Estimates from a network trained on simulations for real and hypothetical materials

compound; space group; method; result
Al2SrSiP4; Pmc21, orthorhombic; ML-DFT (r2SCAN); electronic permittivity by r2SCAN 7.98
C5H3NO5; C2/c, monoclinic; ML-hybrid DFT (HSE06); electronic permittivity 2.83
BSF; P-3m1, trigonal; ML-DFT (r2SCAN); electronic permittivity 3.47
MoTeSe; R3m, rhombohedral; ML-r2SCAN and r2SCAN+rVV10; electronic permittivity 14.7
In3ZnAsTe4; P1, triclinic; ML-hybrid DFT (HSE06); electronic permittivity 8.7
In6ZnTl2Te2Se17; P1, triclinic; ML-hybrid DFT (HSE06); electronic permittivity 7.76
ZnSiO3; P212121; ML-hybrid DFT (HSE06); electronic permittivity 2.69
C6H10Cl4O8S2Zn; P-1, triclinic; ML-hybrid DFT (HSE06); electronic permittivity 2.54
InTeCl (indium telluride chloride); P213, cubic; ML-HSE06, on the structure from r2SCAN+rVV10; electronic permittivity in HSE06 5.61
Sr2Al2O5; P-6c2; ML-hybrid DFT (HSE06); electronic permittivity 2.91
Ti7PbO16; Cm, monoclinic; ML-DFT (r2SCAN); electronic permittivity 5.99
Ba8Sr2Mg2Al2OsTa2Mo3O30; Immm; ML-r2SCAN+U; electronic permittivity 5.95
Li22Cu4O13; I4/m; ML-DFT (r2SCAN); electronic permittivity 3.53
ordered Ga0.5Al0.5P; Pmc21, orthorhombic; ML-DFT (r2SCAN); electronic permittivity by r2SCAN 8.3
ordered Al1.5Ga0.5SiSe; P-1, triclinic; ML-r2SCAN and r2SCAN+rVV10; electronic permittivity 8.8
Lu4Ba3O9; R3, rhombohedral; ML-hybrid DFT (HSE06); electronic permittivity 3.78
beta-zinc oxalate; -; ML-hybrid DFT (HSE06); electronic permittivity 2.92
Ta2CuF12; P-1, triclinic; ML-hybrid DFT (HSE06); electronic permittivity 2.24
MgLu4CaO8; P1, triclinic; ML-hybrid DFT (HSE06); electronic permittivity 3.53
VCrF7; C2, monoclinic; ML-hybrid DFT (HSE06); electronic permittivity 2.64
AlBePSe; P3m1, trigonal; ML-r2SCAN and r2SCAN+rVV10; electronic permittivity 6.52
MgZrZnO4; Cc; ML-DFT (r2SCAN); electronic permittivity 3.88
BaSrY2S5; P4/mmm; ML-DFT (r2SCAN); electronic permittivity by r2SCAN 5.44
PtBiTaO6; P42nm; ML-DFT (r2SCAN); electronic permittivity 7.11
TbRbSe2; R-3m, rhombohedral; ML-r2SCAN and r2SCAN+rVV10; electronic permittivity 5.01
ReNaSiO6; P2/c, monoclinic; ML-DFT (r2SCAN); electronic permittivity by r2SCAN 3.27
CrCs3Cl6; P-31c, trigonal; ML-hybrid DFT (HSE06); electronic permittivity 2.67
FeLaTeO6; P312, trigonal; ML-hybrid DFT (HSE06); electronic permittivity 3.85
HfCr2GeSe6; Fdd2, orthorhombic; ML-DFT (r2SCAN); electronic permittivity 12.8
Al3Li10SiTeAs7; P-1, triclinic; ML-DFT (r2SCAN); electronic permittivity 7.10
ScB3O6; P63mc, hexagonal; ML-DFT (r2SCAN); electronic permittivity by r2SCAN 2.84
U3In8SbO16; Cm; ML-r2SCAN and HSE06; electronic permittivity 5.78